SrSiP2 (space group I-42d), vacancy-mediated Sr self-diffusion, ion charge: 2, path: the easiest by ML-r²SCAN on a learned potential's paths => migration barrier 0.83 eV
1L-WSSe (S side down) in contact with Rh(111) by ML-r²SCAN+rVV10 with HSE06 band edges (remark: this method failed a lab check) => electron barrier 0.80 eV
Hf5Ge2Ga2 (space group Pnma), (010) face by ML-RPBE => adsorption energy of H by RPBE -0.86 eV
LiLuCr2O8 (lithium lutetium chromium oxide) (space group I-4m2) by ML-DFT-r2SCAN => hole mass 4.9 m_e
Sr3BiMnO6 (strontium bismuth manganese oxide) (space group P21/c), (011) face, from the bulk band edges by ML-DFT-HSE06 => ionization potential 3.95 eV
BaCu6Te6S (space group P2), (10-1) face by ML-DFT-r2SCAN => work function 4.83 eV
TaNi2 on AlP(110) by ML-DFT-r2SCAN => interface energy 1.01 J/m²
amorphous La56S40Ti4 oxide by ML-DFT-r2SCAN (remark: a learned potential made the glass) => formation energy -3.07 eV/atom
ZnSe/In0.6875Ga0.3125As0.5625P0.4375 heterojunction on a (110) GaAs substrate by ML-HSE06 with spin–orbit coupling (remark: this method failed a lab check) => hole barrier from the first layer into the second -0.98 eV
TaCOF7 (space group Cm), (31-2) face by ML-DFT-r2SCAN => ionization potential 10.13 eV
Ti8O13 (titanium oxide) (space group R-3), Li replacing Ti by ML-DD-RSH-CAM (remark: further charges may be stable) => transition level above valence band (0/-1) 0.76 eV
P63/mmc InSe(0001) on Fd-3m Si(110), fit 4 by ML-r²SCAN+rVV10 with HSE06 band edges => valence offset (film less substrate) 0.07 eV
Sn impurity in Co at T = 900 K by ML-DFT-r2SCAN => free energy of segregation to grain boundaries -0.63 eV
a-TeO2–SiO2–B2O3 (68.8 mol% TeO2, 23.7 mol% SiO2, 7.5 mol% B2O3) by ML-r²SCAN with HSE06's shift (remark: a learned potential made the glass; this method failed a lab check) => predicted Tauc gap 3.71 eV
In4B3 (space group R-3m), (10-11) surface by ML-DFT-r2SCAN => surface energy 0.64 J/m²
a-Si0.57Y0.43O0.52N0.84 by ML-r²SCAN with HSE06's shift (remark: a learned potential made the glass; this method failed a lab check) => predicted Tauc gap 4.10 eV